Machine-learning estimates, not calculations

When Brᵢ migration in zincblende ZnTe [F-43m, No. 216] (q = +1) is calculated with estimated HSE06, the migration barrier is 0.74 eV.
When Ruᵢ migration in hexagonal BN [P6₃/mmc, No. 194] (q = +2) is calculated with ML-r2SCAN, the migration barrier is 0.64 eV.
When Beᵢ migration in bulk 2H-WSe₂ [P6₃/mmc, No. 194] (q = +2) is calculated with ML-estimated r2SCAN, the migration barrier is 0.84 eV.
We ran ML-estimated r2SCAN on V(La)-mediated Ta(La) diffusion in hexagonal La₂O₃ [P-3m1, No. 164] (q = -1) and found that its migration barrier is 2.07 eV.